Ca₄RuO₆ (space group R-3c) by ML-DFT (r2SCAN) → average phonon frequency 314 cm⁻¹
Sc₄Mn₃Pt₃Se₂₂O₂₆ (space group I4₁md) by ML-r²SCAN+U → average phonon frequency 294 cm⁻¹
Y₅P (space group R-3m) by ML-DFT (r2SCAN) → average phonon frequency 134 cm⁻¹
AgRu(PO₄)₂ (space group C2/m) by ML-DFT (r2SCAN) → average phonon frequency 464 cm⁻¹
Li₂GeTe₃ (space group Cmc2₁) by ML-r²SCAN+rVV10 → average phonon frequency 165 cm⁻¹
Mn₂SnSe₆ (space group C2/m) by ML-r²SCAN+rVV10 → average phonon frequency 156 cm⁻¹
dicalcium diarsenate (Ca₂As₂O₇) (space group Fd-3m) by ML-DFT (r2SCAN) → average phonon frequency 389 cm⁻¹
Ba₄Mn₃O₇(BO₃) (space group Amm2) by ML-r²SCAN+U → average phonon frequency 332 cm⁻¹
LiMnF₃ (space group Pnma) by ML-r²SCAN+U → average phonon frequency 265 cm⁻¹
Ba₂InRuS₅ (space group Pnma) by ML-r²SCAN+rVV10 → average phonon frequency 179 cm⁻¹
HgBeGaSe₃ (space group Cm) by ML-DFT (r2SCAN) → average phonon frequency 187 cm⁻¹
Pr3WO6Cl3 (space group P63/m) by ML-DFT (r2SCAN) → average phonon frequency 292 cm⁻¹
K₄Ru₂OBr₁₀ (space group I4/mmm) by ML-r²SCAN+rVV10 → average phonon frequency 146 cm⁻¹
Ba₂SrLiTaTe₂O₄ (space group Pm) by ML-DFT (r2SCAN) → average phonon frequency 226 cm⁻¹
La₄Hf₂ZnO₁₁ (space group P-4) by ML-DFT (r2SCAN) → average phonon frequency 291 cm⁻¹
Fe3Co3PdPt (space group C2) by ML-DFT (r2SCAN) → average phonon frequency 184 cm⁻¹
Sb2Fe2S5 (space group Cmc21) by ML-DFT (r2SCAN) → average phonon frequency 190 cm⁻¹
H₃OI (space group Pm-3m) by ML-r²SCAN+rVV10 → average phonon frequency 978 cm⁻¹
Ta₆Fe₁₆Si₇ (space group I-42m) by ML-DFT (r2SCAN) → average phonon frequency 240 cm⁻¹
Rb2Si3 (space group P4/nmm) by ML-r²SCAN+rVV10 → average phonon frequency 177 cm⁻¹
Nb₂CAg (space group P6₃/mmc) by ML-DFT (r2SCAN) → average phonon frequency 262 cm⁻¹
ZnPtTaO₆ (space group P4₂nm) by ML-DFT (r2SCAN) → average phonon frequency 356 cm⁻¹
CsLiGeSe₃ (space group P4mm) by ML-DFT (r2SCAN) → average phonon frequency 150 cm⁻¹
LiRbSe (space group Pnma) by ML-r²SCAN+rVV10 → average phonon frequency 159 cm⁻¹
Cs₁₂BrCl₃O₄ (space group Pm-3m) by ML-DFT (r2SCAN) → average phonon frequency 95 cm⁻¹
AlIn (space group P4/mmm) by ML-DFT (r2SCAN) → average phonon frequency 127 cm⁻¹
Ca₂LaTaN₄ (space group Pmn2₁) by ML-DFT (r2SCAN) → average phonon frequency 328 cm⁻¹
Sb2PdO5 (space group C2/c) by ML-r²SCAN+U → average phonon frequency 337 cm⁻¹
LaNi₂Ge₂ (space group I4/mmm) by ML-DFT (r2SCAN) → average phonon frequency 147 cm⁻¹
Sc₂Ti₆Cu₂GeO₁₇ (space group C2/m) by ML-r²SCAN+U → average phonon frequency 368 cm⁻¹
Ta8In7SbMo8O48 (space group P-1) by ML-r²SCAN+U → average phonon frequency 360 cm⁻¹
Ge₃TeS₂ (space group R-3) by ML-r²SCAN+rVV10 → average phonon frequency 150 cm⁻¹